Rough figures, taken from calculations and perturbed at random.

The entry for CsCl-type PrHg(110)/rhombohedral RbTbSe2(10-14) (remark: this method failed a lab check: a barrier's change between two metals on one substrate; 4f levels left out) records the approximate r2SCAN+rVV10 with HSE06 band edges p-type SBH as about 2.11 eV.
Approximate r2SCAN+rVV10 with HSE06 band edges | the W(110)/ML Bi2Te3 contact (remark: the sheet didn't stay whole; this method failed a lab check: a barrier's change between two contacts, against spectra) | p-type SBH | 1.5 eV
Within approximate r2SCAN with HSE06 band edges, the p-type SBH for ZnO(10-10) contacted by AuGa (remark: this method failed its lab check) comes to about 2.54 eV.
Here the p-type SBH for Fm-3m ThP(100) on F-43m AlP(110) (remark: this method failed a lab check: a barrier's change between two metals on one substrate) is given by approximate r2SCAN+rVV10 with HSE06 band edges as about 2.22 eV.
Note that the approximate r2SCAN with hybrid band edges hole tunneling barrier for amorphous Ba0.5Si0.5O1.29N0.14 on GaN (remark: a learned potential made the glass) is about 0.4 eV.
For the p-type SBH of the a-SiO2/Nb3Be interface (remark: a learned potential made the glass; doubtful), approximate r2SCAN with HSE06 band edges yields about 5.29 eV.
The approximate r2SCAN+rVV10 with HSE06 band edges result for the p-type SBH of tetragonal Nb5Te4(110)/rhombohedral NaHoS2(10-14) (remark: this method failed a lab check: a barrier's change between two metals on one substrate; 4f levels left out) is about 1.76 eV.
The approximate r2SCAN+rVV10 with HSE06 band edges prediction for the p-type SBH of hexagonal Co(10-11)/tetragonal CaO2(001) (remark: this method failed a lab check: a barrier's change between two metals on one substrate) is 1.5 eV.
System: cubic TiRu(100)/perovskite YScO3(100) (remark: this method failed a lab check: a barrier's change between two metals on one substrate); functional: approximate r2SCAN+rVV10 with HSE06 band edges; p-type SBH: about 4.8 eV.
Q: What is the approximate r2SCAN+rVV10 with HSE06 band edges p-type SBH for Pnma Pt2Ge3(100) on P42/mnm NiF2(110) (remark: this method failed a lab check: a barrier's change between two metals on one substrate)? A: 3.42 eV.
Here the p-type SBH for BP(001) contacted by Ho (remark: this method failed a lab check: a barrier's change between two contacts on one III–V crystal; this method failed a lab check: a barrier's change between two nitrides or other such compounds on Si or Ge; 4f levels left out) is given by approximate r2SCAN with HSE06 band edges as about 1.80 eV.
We consider cubic ZrN(100)/hexagonal MgTe(10-10) (remark: this method failed a lab check: a barrier's change between two metals on one substrate), for which the approximate r2SCAN+rVV10 with HSE06 band edges p-type SBH is 2.28 eV.
Q: What is the approximate r2SCAN with HSE06 band edges p-type SBH for the a-HfO2/crystalline Pt3Ti interface, with 7 interfacial O atoms per nm² (remark: a learned potential made the glass; doubtful)? A: 2.63 eV.
The approximate r2SCAN with HSE06 band edges data give the p-type SBH for AuSn on β-Ga2O3(100) (remark: this method failed its lab check) as about 3.24 eV.
Note that the approximate r2SCAN with hybrid band edges hole tunneling barrier for an a-TiO1.71N0.19 gate dielectric on SiGe3 (remark: a learned potential made the glass; this method failed its lab check) is 2.3 eV.
